Q: What does ML-r2SCAN meta-GGA give for Na3RePH10 [#15] (evaluated at temperature T = 300 K)?
A: The isotopically pure lattice thermal conductivity is 1.42 W/(m K).

Task: estimate the ML-r2SCAN meta-GGA result for FeCrRhPt [#119].
Answer: bulk modulus 201 GPa

Task: estimate the ML-r2SCAN with HSE06 band edges result for Li at the Ca position in CaTi2O5 [#55] (remark: further charges may be stable).
Answer: transition level above valence band (0/-1) 1.06 eV

Task: estimate the ML-r2SCAN meta-GGA result for the (102) face of MnYGe [#69].
Answer: surface energy 1.30 J/m2

Q: What does ML-r2SCAN meta-GGA give for Mn2AlNi12Sn2Pt2 [#25]?
A: The plasma frequency is 3.47 eV.

Task: estimate the ML-r2SCAN meta-GGA result for the (001) face of Li3Ta3OS2F12 [#85].
Answer: surface energy 0.20 J/m2

Task: estimate the ML-HSE06 + SOC result for In0.375Al0.375Ga0.25As/In0.4375Al0.3125Ga0.25P on Cd0.625Mg0.375S(110) (remark: this method failed a lab check).
Answer: electron barrier from the first layer into the second 0.20 eV

Task: estimate the ML model of the study of adsorption in HSE06 (starting from r2SCAN's structures) result for the (100) face of Pt4BiP [#12].
Answer: adsorption energy of H by HSE06 -0.42 eV

Task: estimate the ML-r2SCAN meta-GGA result for MoTe3O12 [#3].
Answer: hole mass 6.2 m_e

Q: What does ML-r2SCAN meta-GGA give for NaIr5P3 [#129]?
A: The plasma frequency is 3.27 eV.

Task: estimate the ML-HSE06 + SOC result for the junction between Cd0.8125Hg0.1875S and Al0.25In0.75P on a (001) InP substrate (remark: this method failed a lab check).
Answer: electron barrier from the first layer into the second 0.76 eV

Q: What does ML-r2SCAN+U give for CrNbMoO6 [#15]?
A: The hole mass is 2.52 m_e.

Task: estimate the ML-r2SCAN+rVV10 result for the TiSi2(010) (C54 type)–Zn(0001) interface (remark: this method failed a lab check).
Answer: work of separation 1.84 J/m²

Q: What does ML-r2SCAN meta-GGA give for a single Ru ↔ Rh site swap in Ba6Al2Ga18AgRu3Rh3 [#107] (charge: 0)?
A: The energy to exchange two nearby atoms is -0.15 eV.

Task: estimate the ML-r2SCAN+rVV10 result for cubic LaMg(111)/monoclinic ZnSiO3(100) (remark: this method failed a lab check).
Answer: work of separation 3.02 J/m²

Q: What does ML-r2SCAN+rVV10 give for MgZnCd2Br8 [#1]?
A: The electron effective mass is 0.36 m_e.

Task: estimate the ML-r2SCAN meta-GGA result for V2Te3 [#11].
Answer: bulk modulus 42.9 GPa

Q: What does ML-r2SCAN+rVV10 give for Sc3CoSn3 [#12]?
A: The shear modulus is 42.6 GPa.

Task: estimate the ML-HSE06 hybrid DFT result for a native Al interstitial in AlN [#186] (remark: further charges may be stable).
Answer: transition level above valence band (+1/0) 5.06 eV

Task: estimate the ML-r2SCAN meta-GGA result for amorphous SiO2/HfO2 with an oxide layer of 50% Ga and 50% Yb (remark: a learned potential made the glass; this method failed a lab check; the HfO2 is largely crystalline).
Answer: threshold shift -0.069 V

Task: estimate the ML model of a dielectric-dependent hybrid + SOC result for the junction between Ca0.5Sr0.5SnO3 and KSb0.5Ta0.5O3 on a (001) SrZrO3 substrate (remark: this method failed a lab check).
Answer: electron barrier from the first layer into the second 0.51 eV

Task: estimate the ML-HSE06 hybrid DFT result for Ti3SnO8 [#121].
Answer: estimated band gap 4.11 eV

Task: estimate the ML-HSE06 hybrid DFT result for Ta8Mo9W3O56 [#5].
Answer: estimated band gap 3.63 eV

Task: estimate the ML-r2SCAN+rVV10 result for cubic MgAg(110)/tetragonal CaMoO4(112) (remark: this method failed a lab check).
Answer: work of separation 0.89 J/m²

Q: What does ML-r2SCAN+rVV10 give for KZnSb [#129] (remark: without LO-TO splitting)?
A: The highest zone-center phonon is 181 cm-1.

Q: What does ML-r2SCAN+U give for Sr2V3O9 [P21/c]?
A: The electron effective mass is 10.4 m_e.

Task: estimate the ML-r2SCAN meta-GGA result for Mg31TiB48 [#8].
Answer: bulk modulus 122 GPa

Q: What does ML-r2SCAN meta-GGA give for LaAu(CO3)2 [#15]?
A: The formation energy is -1.84 eV/atom.

Task: estimate the ML-r2SCAN+rVV10 with HSE06 band edges result for the tetragonal TiAl3(101)/hexagonal MoTe2(0001) contact (remark: this method failed a lab check).
Answer: electron barrier 0.40 eV

Q: What does ML-r2SCAN+rVV10 give for C5H6S4Mg [P2/c]?
A: The hole mass is 3.6 m_e.

Task: estimate the ML-r2SCAN with hybrid band edges result for amorphous Er0.6P0.4O1.16N0.5 on 4H-SiC (remark: a learned potential made the glass; this method failed a lab check; 4f levels left out).
Answer: electron barrier 1.54 eV

Task: estimate the ML-r2SCAN+rVV10 with HSE06 band edges result for orthorhombic Sc2Se3(001) on top of zircon-type CaCrO4(110).
Answer: valence offset (film less substrate) 3.25 eV